| crystal | space group | case | method | remark | result |
|---|---|---|---|---|---|
| Hf7ZrO16 | P1 | interstitial H, in the growth that favours it most | ML-r²SCAN with HSE06 band edges | further charges may be stable | formation energy at the VBM for charge state +1 -1.69 eV |
| BaMg2Sb2 | I4/mmm | (001) surface, from the bulk band edges | ML-HSE06 | - | CBM depth below vacuum 1.34 eV |
| NaLi4TaO5 | C2/m | - | ML-r²SCAN | - | estimated band gap with SOC 4.53 eV |
| tetragonal Cu1 La2 Ni2 | I4/mmm, #139 | - | ML-r²SCAN | - | T_vis of a 10 nm film 21.8 % |
| orthorhombic Ge1 Sc2 Si2 | Cmcm, #63 | - | ML-r²SCAN | - | E_coh 4.91 eV/atom |
| trigonal In4 Sn1 Sr3 | P321, #150 | - | ML-r²SCAN+rVV10 | - | magnetic moment per atom 0.000 Bohr magnetons per atom |
| orthorhombic Cs1 O6 Sb1 W1 | Cmme, #67 | - | ML-r²SCAN shifted to the HSE06 gap | - | energy at which direct absorption first reaches 1 per micrometre 4.29 eV |
| orthorhombic C6 Mo3 S4 Ta2 Zr4 | Pbcm, #57 | - | ML-r²SCAN | - | magnetic moment per atom 0.000 Bohr magnetons per atom |